These calculated values have been blurred a little, so none is exact

We ran approximate HSE06 on a nearest-neighbor pair of an O atom at an interstitial site and P on the C site in 4H-SiC (space group P63mc) (remark: P_C–O_i(+1) is lower with its parts further apart; at or just beyond a band edge in HSE06) and found that its +3/+1 charge-state transition energy above the VBM is -0.03 eV.
We ran approximate HSE06 on the C_O-H_i pair in α-quartz SiO2 and found that its energy of the 0/-1 transition above the valence band top is 4.8 eV.
When Li at a site normally held by Al with an empty N lattice site as its nearest neighbour in wurtzite AlN is calculated with approximate HSE06, the E(0/-1) − E_VBM is 1.91 eV.
We ran approximate HSE06 on C on O's site next to Ti on Hf's site in monoclinic HfO2 and found that its +4/+2 ionization level above the VBM is 2.44 eV.
When a single Sn atom replacing Ge next to the P_Si substitutional defect in zinc-blende SiGe (an ordered alloy) is calculated with approximate HSE06 (remark: P_Si–Sn_Ge(+1) can rearrange into a lower defect; P_Si(+1) can rearrange into a lower defect; Sn_Ge(0) can rearrange into a lower defect), the complex binding energy with E_F at the valence band's top is -0.01 eV.
We ran approximate HSE06 on the O vacancy in the first coordination shell of the Sc-on-Zr substitution in monoclinic ZrO2 and found that its +1/0 thermodynamic level (from VBM) is 4.16 eV.
We ran approximate HSE06 on a complex of the Cl-on-O substitution and the C_O substitutional defect at nearest-neighbour separation in beta-Ga2O3 and found that its position of the +1/-1 level above the VBM is 2.9 eV.
We ran approximate HSE06 on the first-neighbour pair formed by a single Si atom replacing Hf and a single N atom replacing O in HfZrO4 (space group Pc) (an ordered alloy) and found that its E(+3/+2) − E_VBM is 2.16 eV.
We ran approximate r2SCAN on the interstitial Ta atom carrying total charge +5 in HfSiO4 (space group I41/amd) (zircon-type) and found that its migration enthalpy (along [0 0 1]) is 1.25 eV.
We ran approximate HSE06 on C substituting for N next to a single In atom replacing Ga in wurtzite GaN (space group P63mc) and found that its thermodynamic charge transition level (+3/0) from the valence band is 0.79 eV.
When a single Hf atom replacing Ge paired with Y at a site normally held by Ge at nearest-neighbour distance in quartz-type GeO2 is calculated with approximate HSE06 (remark: Hf_Ge–Y_Ge(0) is lower with its parts further apart; Y_Ge can rearrange into a lower defect), the charge-conserving binding energy for Hf_Ge(0) + Y_Ge(0) → Hf_Ge–Y_Ge(0) is 0.22 eV.
When the first-neighbour pair formed by Ge on the Si sublattice and an interstitial Cl atom in Si-I is calculated with approximate HSE06, the charge-conserving binding energy for Ge_Si(0) + Cl_i(+1) → Ge_Si–Cl_i(+1) is 0.26 eV.
We ran approximate HSE06 on a nearest-neighbor pair of a F interstitial and Si at a Ge site in germanium and found that its pair binding energy at total charge +1 is 0.33 eV.
We ran approximate HSE06 on the first-neighbour pair formed by La on the Zr sublattice and Al on the Si sublattice in zircon-type ZrSiO4 (remark: the host may rearrange around Al_Si–La_Zr(+1)) and found that its energy released by the reaction Al_Si(+1) + La_Zr(0) → Al_Si–La_Zr(+1) is 0.35 eV.
We ran approximate HSE06 on a vacant Si site beside a C atom occupying a Si site in beta-Si3N4 (remark: C_Si–v_Si(+2) can rearrange into a lower defect; the host may rearrange around C_Si–v_Si(+2); C_Si–v_Si can rearrange into a lower defect; v_Si can rearrange into a lower defect) and found that its binding energy (positive if they attract) (Fermi level at the valence band's top) is 2.74 eV.
We ran approximate r2SCAN on interstitial N atoms with charge +3 in In2O3 (space group Ia-3) (bixbyite) and found that its hopping barrier for long-range diffusion (in all three dimensions) is 0.5 eV.
When a complex of Be on the In sublattice and the Se_P substitutional defect at nearest-neighbour separation in zinc-blende InP (space group F-43m) is calculated with approximate HSE06, the complex binding energy for total charge 0 is 0.45 eV.
We ran approximate HSE06 on Au on interstitial sites carrying total charge +1 in zinc-blende GaP and found that its diffusion barrier (in all three dimensions) is 0.33 eV.